# Estimates from a network trained on simulations for real and hypothetical materials (not simulated directly)

ML-r2SCAN with HSE06 band edges predicts that N-terminated diamond (110) with an Y overlayer (remark: this method failed a lab check) has an electron barrier of 2.74 eV.
ML-r2SCAN with HSE06 band edges predicts that Cd2SeTe (001) with a Hf2Cu overlayer (remark: this method failed a lab check) has an electron barrier of -0.07 eV.
ML-r2SCAN with HSE06 band edges gives IrSn on 3C-SiC(001) (remark: this method failed a lab check) an electron barrier of 0.75 eV.
ML-r2SCAN with HSE06 band edges predicts that YC2 on ZnSe(001) (remark: this method failed a lab check) has an electron barrier of 0.49 eV.
ML-r2SCAN with HSE06 band edges predicts that Ga2AsSb (001) with a ScRh3 overlayer (remark: this method failed a lab check) has an electron barrier of 0.06 eV.
ML-r2SCAN with HSE06 band edges gives Si (001) with a Zr3Cu4Si2 overlayer, with Pt segregation (remark: this method failed a lab check) an electron barrier of 0.38 eV.
ML-r2SCAN with HSE06 band edges predicts that GaAs (001) with a Gd5Si3 overlayer (remark: this method failed a lab check; 4f levels left out) has an electron barrier of 0.30 eV.
ML-r2SCAN with HSE06 band edges predicts that α-Ga2O3 (0001) with a ZrSi overlayer (remark: this method failed a lab check) has an electron barrier of 0.16 eV.
ML-r2SCAN with HSE06 band edges predicts that 6H-SiC (0001) with a PdSb2 overlayer (remark: this method failed a lab check) has an electron barrier of 1.22 eV.
ML-r2SCAN with HSE06 band edges gives IrGa on Ga2AsP(001) (remark: this method failed a lab check) an electron barrier of 1.09 eV.
ML-r2SCAN with HSE06 band edges predicts that 6H-SiC (0001) with a Lu overlayer (remark: this method failed a lab check) has an electron barrier of 1.07 eV.
ML-r2SCAN with HSE06 band edges predicts that MoN on AlP(001) (remark: this method failed a lab check) has an electron barrier of 0.76 eV.
ML-r2SCAN with HSE06 band edges predicts that GaAs (001) with a HfAl3 overlayer (remark: this method failed a lab check) has an electron barrier of 0.45 eV.
ML-r2SCAN with HSE06 band edges gives TaPt3 on Si(001), with segregated Mg (remark: this method failed a lab check) an electron barrier of 0.58 eV.
ML-r2SCAN with HSE06 band edges gives Si (111) with a PdPb2 overlayer (remark: this method failed a lab check) an electron barrier of 0.68 eV.
ML-r2SCAN with HSE06 band edges predicts that Si (001) with a V3Ge overlayer, with Li segregation (remark: this method failed a lab check) has an electron barrier of 0.36 eV.
ML-r2SCAN with HSE06 band edges predicts that diamond (001) with an YNi overlayer (remark: this method failed a lab check) has an electron barrier of 4.31 eV.
ML-r2SCAN with HSE06 band edges gives CdSe (0001) with a ScZn overlayer (remark: this method failed a lab check) an electron barrier of -0.52 eV.
ML-r2SCAN with HSE06 band edges predicts that Ru2P on α-Ga2O3(11-20) (remark: this method failed a lab check) has an electron barrier of 0.90 eV.
ML-r2SCAN with HSE06 band edges gives ZnO (0001) with an α-FeSi2 overlayer (remark: this method failed a lab check) an electron barrier of -0.61 eV.
ML-r2SCAN with HSE06 band edges gives N-terminated diamond (001) with a K overlayer (remark: this method failed a lab check) an electron barrier of 3.04 eV.
ML-r2SCAN with HSE06 band edges predicts that 6H-SiC (000-1) with an IrGa overlayer (remark: this method failed a lab check) has an electron barrier of 1.11 eV.
ML-r2SCAN with HSE06 band edges gives GaAs (110) with an YRh5 overlayer (remark: this method failed a lab check) an electron barrier of 0.62 eV.
ML-r2SCAN with HSE06 band edges gives InGaAs2 (001) with an Ag3In overlayer (remark: this method failed a lab check) an electron barrier of 0.05 eV.